Machine-learning estimates for real and hypothetical materials (not calculations):

1. crystalline Os₃Nb/ZrO₂ interface: ML-DFT-r2SCAN (remark: a learned potential made the glass) rigid work of separation 2.94 J/m2
2. ScYLi₂CO₂ (space group No. 160), (112̄0)-oriented surface, from the bulk band edges: ML-DFT-HSE06 IP 2.95 eV
3. amorphous Sr47Si41Al12 oxynitride with 34% N: an ML model of a learned potential dens. 3.70 g/cm³
4. LiSi₄O (space group No. 164): ML-r2SCAN+rVV10 formation energy per atom -0.88 eV per atom
5. VC (110) (rock salt structure) covered by Ir (001): ML-r2SCAN+rVV10 (remark: this method failed a lab check) interface separation energy 5.56 J/m2
6. CdMg₂SSe₂ (space group No. 36), Seᵢ diffusion, path: the easiest: ML-r2SCAN+rVV10 on a learned potential's paths migration energy 0.45 eV
7. ZnAl₂O₄ (001) (spinel structure) covered by Cu (001): ML-r2SCAN+rVV10 with HSE06 band edges n-type Schottky barrier 2.42 eV
8. Bi₂OS₂ (space group No. 72): ML-DFT-r2SCAN hole effective mass 0.62 m_e
9. K₀.₅Na₀.₅TaO₃–Ca₀.₅Pb₀.₅Sn₀.₅Ti₀.₅O₃ heterointerface, (001) orientation, at the in-plane lattice constant of La₀.₅Bi₀.₅InO₃: an ML model of a dielectric-dependent hybrid + SOC (remark: this method failed a lab check) valence band offset (first layer relative to the second layer) -0.78 eV
10. Al₃GaO₆ (space group No. 206), oxygen vacancy diffusion, ion charge: -2, path: the easiest: ML-HSE06 on a learned potential's paths migration energy 1.42 eV
11. In₂Ru₄LaGe₄ (space group No. 121): ML-DFT-r2SCAN predicted E_gap 0.00 eV
12. AlZr₄C₂ (space group No. 63): ML-DFT-r2SCAN modulus of elasticity in shear 100 GPa
13. Ag₄CoMg (space group No. 51): ML-DFT-r2SCAN bulk modulus K 95 GPa
14. amorphous Ge19Ga11Se48S22: ML-r2SCAN+D3 (remark: a learned potential made the glass) per-atom formation energy -0.27 eV per atom
15. CrPd₂Y (space group No. 166): ML-DFT-r2SCAN predicted E_gap 0.00 eV
16. CuSc₂ (space group No. 139), (213)-oriented surface: ML-DFT-r2SCAN WF 3.31 eV